Estimates from a network trained on simulations.

a-SiO2/(Gd,Hg)Ox/a-HfO2 (Gd:Hg = 75:25 in the interlayer) was studied in ML-r2SCAN (remark: a learned potential made the glass; this method failed a lab check; the HfO2 is largely crystalline), where its change in threshold voltage equals -0.687 V.
amorphous SiO2/HfO2 with an oxide layer of 50% La and 50% Gd was studied in ML-r2SCAN (remark: a learned potential made the glass; this method failed a lab check; the HfO2 is largely crystalline), where its change in threshold voltage equals -0.564 V.
a-SiO2/(Sc,Sm)Ox/a-HfO2 (Sc:Sm = 50:50 in the interlayer) was studied in ML-r2SCAN (remark: a learned potential made the glass; this method failed a lab check; the HfO2 is largely crystalline), where its change in threshold voltage equals -0.325 V.
Within ML-r2SCAN, a-SiO2/(Ac,Al)Ox/a-HfO2 (Ac:Al = 50:50 in the interlayer) (remark: a learned potential made the glass; this method failed a lab check; the HfO2 is largely crystalline) is found to have a change in threshold voltage of -0.337 V.